- Zn₂AlAsN₄ [I4̄], temperature: 300: ML-r2SCAN+rVV10 κL (avg., isotopically pure, 300 K, r2SCAN-BTE) 58 W/(m K)
- TiIr contact on c-BN(001): ML-r2SCAN γ_int 2.80 J/m^2
- β-(Al₀.₇₅In₀.₂₅)₂O₃/β-Al₀.₅In₀.₂₅Ga₁.₂₅O₃ interface grown on β-Ga₂O₃(001): an ML model of a dielectric-dependent hybrid + SOC (remark: this method failed a lab check) VBO (first layer − the second layer) -0.34 eV
- K₂MgH₄ [P2₁/m], (101̄)-oriented surface: ML-r2SCAN E_vac − E_VBM 4.35 eV
- Ca0.5Pb0.5HfO3/PbHfO3 on Ba0.5Pb0.5Sn0.5Ti0.5O3(001): an ML model of a dielectric-dependent hybrid + SOC (remark: this method failed a lab check) CBO (second layer − the first layer) -1.29 eV
- BiAsO₃ [P2₁2₁2], C dopant on an As site (C_As): ML-r2SCAN with HSE06 band edges (remark: further charges may be stable) (0/−) acceptor level above the valence band 1.80 eV
- MgCl₂ homobilayer (parent space group 164): ML-r2SCAN+rVV10 (remark: this method failed a lab check) reversible work of separation per unit interface area 0.168 J/m^2
- BeSnSb₂ [I4̄2d]: ML-r2SCAN+rVV10 κL (avg., isotopically pure, 300 K, r2SCAN-BTE) 21.4 W/(m K)
- Ni₂TaF₈ [I4̄2m]: ML-r2SCAN ΔEf -2.74 eV/atom
- Cu alloyed with Fe (T = 700 K): ML-r2SCAN grain boundary segregation free energy -0.14 eV
- Ca₃Ga₄Ge₄ [C2/m], (131)-oriented surface: ML-r2SCAN surface formation energy 0.61 J/m^2
- stack with a mixed oxide of europium (75%) and ytterbium (25%) between amorphous SiO₂ and amorphous HfO₂: ML-r2SCAN (remark: a learned potential made the glass; this method failed a lab check; the HfO2 is largely crystalline) gate threshold voltage shift -0.372 V